# Machine-learning estimates for real and hypothetical materials

Crystal, Method, Remark, E_v(first layer) - E_v(second layer) [eV]
Pb₀.₅Sr₀.₅ZrO₃/KTaO₃ heterostructure grown on BiLuO₃(001), an ML model of a dielectric-dependent hybrid+SOC, this method failed a lab check, 0.73